Estimates for ideal, clean interfaces

Task: estimate the estimated r2SCAN+rVV10 result for hexagonal Al5C3N(0001)/tetragonal YPO4(110).
Answer: work of separation 0.99 J/m²

Task: estimate the estimated r2SCAN+rVV10 result for trigonal NiTe2(0001)/hexagonal NiSb(10-10).
Answer: work of separation 0.61 J/m²

Q: What does estimated r2SCAN+rVV10 give for cubic BaSnO3(110)/cubic NaBr(110)?
A: The work of separation is 0.97 J/m².

Q: What does estimated r2SCAN+rVV10 give for Pnnm RuP2(101) on Fm-3m CrN(100)?
A: The work of separation is 1.83 J/m².

Q: What does estimated r2SCAN+rVV10 give for Cmcm Y3Ge4(001) on Fm-3m ZrB12(100)?
A: The work of separation is 2.63 J/m².

Q: What does estimated r2SCAN+rVV10 give for Cu(001) on Sc2Si2O7(110) (thortveitite structure) (remark: this method failed a lab check: a work of adhesion's change between two substrates)?
A: The work of separation is 0.81 J/m².

Task: estimate the estimated r2SCAN+rVV10 result for cubic HfW2(111)/hexagonal Ta5N6(0001).
Answer: work of separation 5.21 J/m²

Q: What does estimated r2SCAN+rVV10 give for hexagonal ScB2(10-11)/cubic Cu3Au(111)?
A: The work of separation is 2.99 J/m².

Q: What does estimated r2SCAN+rVV10 give for rhombohedral Sb(01-15)/cubic GaSb(110) (remark: this method failed a lab check: work of separation)?
A: The work of separation is 0.46 J/m².

Task: estimate the estimated r2SCAN+rVV10 result for cubic Cs(110)/orthorhombic LaYO3(001) (remark: this method failed a lab check: work of separation).
Answer: work of separation 0.3 J/m²

Q: What does estimated r2SCAN+rVV10 give for cubic SrS(100)/monoclinic Ga4GeO8(001)?
A: The work of separation is 0.92 J/m².

Q: What does estimated r2SCAN+rVV10 give for cubic MgCu2(100)/cubic Li(100)?
A: The work of separation is 2.03 J/m².

Task: estimate the estimated r2SCAN+rVV10 result for rhombohedral Bi4Te3(10-11)/tetragonal XeF2(101).
Answer: work of separation 0.91 J/m²

Task: estimate the estimated r2SCAN+rVV10 result for tetragonal MgTa2O6(100)/tetragonal ThOTe(001).
Answer: work of separation 0.26 J/m²

Task: estimate the estimated r2SCAN+rVV10 result for tetragonal TaRu(111)/cubic YPt2(110).
Answer: work of separation 4.34 J/m²

Task: estimate the estimated r2SCAN+rVV10 result for orthorhombic Mo2C(111)/tetragonal RuIn3(001) (remark: this method failed a lab check: work of separation).
Answer: work of separation 2.9 J/m²

Task: estimate the estimated r2SCAN+rVV10 result for hexagonal Co(0001)/trigonal Co2AlSi2(0001).
Answer: work of separation 3.73 J/m²

Q: What does estimated r2SCAN+rVV10 give for R-3m Sr2NBr(10-14) on P-4m2 InGaP2(112) [zincblende (110)]?
A: The work of separation is 0.77 J/m².

Q: What does estimated r2SCAN+rVV10 give for cubic PrPt2(110)/orthorhombic Sc2Se3(001) (remark: this method failed a lab check: work of separation)?
A: The work of separation is 1.62 J/m².

Task: estimate the estimated r2SCAN+rVV10 result for tetragonal In(110)/cubic PtIn2(110).
Answer: work of separation 1.47 J/m²

Task: estimate the estimated r2SCAN+rVV10 result for tetragonal MoSi2(101)/rhombohedral GaF3(0001) (remark: this method failed a lab check: work of separation).
Answer: work of separation 1.53 J/m²

Q: What does estimated r2SCAN+rVV10 give for La(001) on Ti-terminated 211 MAX-structured Ti2AlC(0001) (remark: this method has passed no lab check, and failed one on pairs that react)?
A: The work of separation is 2.52 J/m².

Q: What does estimated r2SCAN+rVV10 give for cubic V3Sn(100)/cubic LaTe(100)?
A: The work of separation is 1.49 J/m².

Q: What does estimated r2SCAN+rVV10 give for Pm-3m MgAu(100) on Imma Ca3GeO(121) (remark: this method failed a lab check: work of separation)?
A: The work of separation is 1.64 J/m².